Estimates, from a fitted model

For each compound: ML-estimated band gap [eV]; ML-estimated volume per atom [Å^3]; ML-estimated Debye temperature Θ_D [kelvin]; ML-estimated compression modulus [GPa]
Li2BaSiSe4 [I222] | 3.19 24.8 231 36.7
Na0.8Li0.2LaP4O12 | 7.78 13.10 443 64
BiCoInNb2O9 | 2.23 12.37 402 138
ZnAl1.88Fe0.12O4 | 4.74 9.58 733 207
DySrNaO3 | 5.61 14.87 415 94
Ho2O2Se0.85Mo0.15 [P-3m1] | 2.58 16.87 339 121
V2S2O9 [Fdd2] | 2.40 11.76 485 45.9
SrRuGe2O6 | 1.99 13.06 402 96
Bi0.46Sb1.54Se2.8S0.2 | 1.00 27.0 174 33.8
TaH9Br2N7 | 3.25 11.63 235 15.5
Zn0.95Cu0.05Sc2Se4 | 1.38 23.6 267 71
AgAl0.2In0.8Te2 | 1.20 32.1 162 37.0
EuErCuSe3 | 1.78 23.9 217 51
CsLi0.09W1.91O6 | 3.29 15.59 290 82
Nd6Al2GeS14 | 2.63 22.3 303 66
CuS0.952C0.952Br0.32N0.68 | 3.39 18.19 222 30.7
Rb3As2Cl9 | 2.90 29.3 178 14.3
Mg3Cr1.25Ga0.75Si3O12 | 4.13 10.36 716 155
Ca0.9Ba0.1F2 | 11.04 14.14 464 78
Hf0.95Ge0.05TiS4 | 1.01 20.7 268 41.1
Se0.7Te0.3I | 1.59 37.1 118 11.5
SnZn2SiP4 | 1.93 20.8 406 81
Lu1.8Sm0.2O3 [Ia-3] | 5.52 14.28 385 156
Ta2Fe0.06Co0.94N0.1O5.85 | 2.99 11.38 459 209